# Properties predicted by machine learning for real and hypothetical materials

Crystal; Space group; Functional; Predicted least direct gap [eV]
FeCu2O6; P42/mnm; ML-r2SCAN+U; 0.43